Estimated by a model fitted to DFT

4H-SiC, O at a site normally held by Si as a nearest neighbour of an extra Fe atom between lattice sites
functional: ML-estimated HSE06
remark: shallow levels aren't counted
thermodynamic +1/0 level above the valence band: 1.71 eV